Values estimated by a neural network.

| formula | symmetry | theory | average electron effective mass [m_e] |
|---|---|---|---|
| C$_{14}$H$_8$Cu$_2$N$_6$O | C2/c | ML-r2SCAN+rVV10 | 3.9 |
| permanganate of potash | P2$_1$/c | ML-r2SCAN | 9.7 |
| Pb$_2$Mg(BO$_3$)$_2$ | C2/c | ML-r2SCAN | 0.73 |
| C$_{10}$H$_{24}$N$_2$NiO$_6$ | C2 | ML-r2SCAN+rVV10 | 29 |
| SrBaFeNbO6 | F-43m | ML-r2SCAN+U | 2.00 |
| K$_4$NiFe$_3$(PO$_4$)$_4$ | Pm | ML-r2SCAN+U | 20.0 |
| Sr$_2$CuReN$_4$ | P1 | ML-r2SCAN | 1.25 |
| BaCa$_2$WN$_4$ | Pmn2$_1$ | ML-r2SCAN | 1.28 |
| Tb$_3$PaO$_7$ | Cmcm | ML-r2SCAN | 21.0 |
| Cs$_5$AgO$_2$Te | P4/mmm | ML-r2SCAN+rVV10 | 0.81 |
| Ag2CoScO4 | P-3m1 | ML-r2SCAN+U | 0.84 |
| K$_{14}$In$_4$O$_{13}$ | P2$_1$/c | ML-r2SCAN | 0.45 |
| AuRhS$_2$ | R3m | ML-r2SCAN+rVV10 | 0.31 |
| K2ScNpTe4 | P2/m | ML-r2SCAN+rVV10 | 0.67 |
| BaPdAs2O8 | P-3 | ML-r2SCAN | 8.4 |
| ScAcMoO$_6$ | P4$_2$nm | ML-r2SCAN | 2.64 |
| Al$_4$As$_2$Se$_3$ | Fdd2 | ML-r2SCAN+rVV10 | 0.37 |
| Ba$_4$ZnSi$_2$N$_6$ | Fddd | ML-HSE06 with spin-orbit coupling where it matters, over all directions | 0.73 |
| Hg$_2$PdPuO$_6$ | P2$_1$ | ML-r2SCAN | 3.0 |
| PbVO$_4$ | Pnnm | ML-r2SCAN+U | 3.1 |
| LaAcO$_2$Te | Cmcm | ML-r2SCAN+rVV10 | 0.90 |
| Na$_2$BiScS$_4$ | P2/m | ML-r2SCAN | 0.77 |
| HoWO$_4$Br | P$\bar{1}$ | ML-r2SCAN | 1.62 |
| SrPtF6 | P-31c | ML-r2SCAN | 7.5 |